Estimated by a model fitted to DFT

Calculations on a V (100)/NiO (100) junction with ML-r2SCAN+rVV10 (remark: this method failed a lab check: work of separation) yield a work of separation per unit area of 2.88 J/m^2.